Estimates, from a fitted model

# ML-estimated band gap [eV]; ML-estimated formation enthalpy [eV atom⁻¹]
Cs$_{0.6}$Gd$_2$K$_{0.4}$AgS$_4$ is 2.25, -1.82
Cl$_5$Br is 2.82, -0.14
Cu$_3$NbS$_{2.78}$Se$_{1.22}$ is 2.34, -0.68
Ba$_{0.8}$Zn$_{1.2}$ZrSe$_2$S$_2$ is 1.69, -1.61
Ba$_2$AsBiSe$_5$ is 1.20, -1.17
BaCu$_{0.94}$Au$_{0.06}$TeF is 2.20, -2.09
CuGaS$_{0.1}$Se$_{1.9}$ is 1.69, -0.59
CsAsS$_6$ is 2.44, -0.46
Rb$_2$Zn(IN$_3$)$_2$ is 4.33, -0.33
Na2Cu2As0.3P1.7O7F2 is 3.25, -2.16
Cd0.88Ni0.12S [F-43m] is 2.11, -0.70
Li$_{0.4}$Zn$_{0.5}$Ge$_{1.5}$Ga$_{0.6}$N$_3$ is 3.32, -0.49
BaNb$_2$V$_2$O$_{11}$ is 2.09, -2.80
FeBCuO$_4$ is 2.26, -1.82
Fe$_2$Sm$_2$O$_5$ [P$\bar{1}$] is 1.81, -2.77
Cd0.1Co0.9Cl2 is 3.75, -1.08
Cs$_{0.8}$Li$_{0.2}$Ti$_2$SiH$_3$O$_8$ is 3.67, -2.49
Cd$_{2.92}$Mn$_{0.08}$Se$_3$O$_{10}$ is 4.37, -1.18
AgC$_6$F$_2$H$_3$ is 3.10, -0.20
Cd$_{0.49}$Zn$_{0.51}$Se is 2.09, -0.78
CaAl$_{0.9}$B$_{0.1}$AsO$_5$ is 5.71, -2.72
CdGa4Sb4Se is 0.80, -0.29
BaZnGeSe$_{3.6}$Te$_{0.4}$ [Ama2] is 2.21, -1.09
Cr$_{1.98}$FeBi$_{0.02}$Se$_4$ is 0.51, -0.60
Cu$_2$CdGeS$_{3.28}$Se$_{0.72}$ is 1.88, -0.49
K1.88Na0.12S5 is 2.43, -0.69
RbGd(MoO$_4$)$_2$ is 3.87, -2.52
Tb$_2$IrCoO$_6$ [P2$_1$/c] is 0.51, -2.51
Cr$_{1.4}$In$_{0.6}$Te$_3$ is 0.22, -0.38
Zn$_2$GaAgTe$_4$ [I$\bar{4}$2m] is 1.44, -0.44
La$_3$V$_7$S$_6$O$_{34}$ is 2.45, -2.32
Rb$_2$ZnGe$_3$S$_8$ is 3.23, -0.86